Machine-learning estimates, not calculations

[estimated r2SCAN+rVV10] film of cubic Fe4N(111) on tetragonal FePt(101): work per unit area to separate the interface into two free surfaces = 5.08 J/m2
[estimated r2SCAN+rVV10] film of tetragonal PtS(101) on monoclinic SrGeO3(10-1): work per unit area to separate the interface into two free surfaces = 0.71 J/m2